# Values estimated by a neural network for known or invented materials (not simulated directly)

At the ML-r²SCAN level, the CaZn–a-HfO₂ interface, with 4.5 O/nm² at the interface (remark: a learned potential made the glass) shows a unrelaxed work of separation of 3.1 J/m².
At the ML-r²SCAN+rVV10 with HSE06 band edges level, an orthorhombic BaTiO₃(010)/PbFCl-type BaHBr(001) heterostructure, lattice match 2 shows a valence offset (film less substrate) of -1.1 eV.
At the ML-r²SCAN level, the (110) surface plane of La₅P₄S (No. 71) shows an adsorption energy of NH2 by r2SCAN of -0.5 eV.
At the ML-r²SCAN+rVV10 level, a PtTe contact to monolayer PtSe₂ shows a unrelaxed work of separation of 0.4 J/m².
At the ML-r²SCAN level, melt-quenched amorphous silicon tellurium zirconium oxide (Te/(Si+Te+Zr) = 0.39, Zr/(Si+Te+Zr) = 0.21) (remark: a learned potential made the glass) shows a static dielectric constant of 11.
According to ML-r²SCAN+rVV10, orthorhombic Rh₂S₃(100) on a tetragonal Ba₂CaWO₆(110) substrate (remark: this method failed a lab check) has a work of separation of 1.2 J/m².
At the ML-DD-RSH-CAM level, a B-on-Ca antisite (B_Ca) in Ca₃B₂N₄ (No. 15) (remark: further charges may be stable) shows a transition level above valence band (+1/0) of 3.1 eV.
At the ML-r²SCAN level, Zn₅Ag₃ (No. 140) shows a shear modulus of 31 GPa.
At the ML-r²SCAN level, the Nb–Ti antisite pair in Ti₇NbC₈ (No. 225) (charge: 0) shows an energy to exchange two nearby atoms of 0.0 eV.
At the ML-r²SCAN+rVV10 level, Zr₂Sc₆Ag₄Sn (No. 123) shows a shear modulus of 38 GPa.
According to ML-PBEsol, TlLu5Te4 (I4/m) has a phonon-limited resistivity at 300 K of 33 μΩ cm.
According to ML-r²SCAN, W₄FeB₄ (No. 12) has a shear modulus of 209 GPa.
At the ML-r²SCAN with HSE06 band edges level, a Co atom occupying a Ti lattice site (Co_Ti) in Pb₅Zr₄TiO₁₅ (No. 8) (under the most favorable growth conditions for the defect) (remark: further charges may be stable) shows a formation energy with Fermi level in mid gap of 0.1 eV.
According to ML-RPBE, the (33-1) surface of CdNi2I3F3 (Cc) has an adsorption energy of CO by RPBE of -0.3 eV.
At the ML-r²SCAN+rVV10 level, the (10-1) surface plane of Li₂YBiS₄ (No. 10) shows a surface energy of 0.5 J/m2.
At the ML-r²SCAN+rVV10 level, melt-quenched amorphous Ta₀.₆₉Ti₀.₂₂Ga₀.₀₉Ox (remark: a learned potential made the glass) shows a formation energy of -3.0 eV/atom.